Estimated by a model fitted to DFT

According to ML-predicted r2SCAN+rVV10, Nb2B3(010) grown on IrO2(110) has a work of separation of 4.86 J/m².

According to ML-predicted r2SCAN+rVV10, Imm2 Cu2GeTe3(010) on R-3m Bi4Se3(0001) has a work of separation of 0.31 J/m².

At the ML-predicted r2SCAN+rVV10 level, Fm-3m La(100) on Fd-3m ZrMo2(110) shows a work of separation of 2.92 J/m².

According to ML-predicted r2SCAN+rVV10, MoC(10-10) grown on Mg3NF3(100) (remark: this method failed a lab check: work of separation) has a work of separation of 1.36 J/m².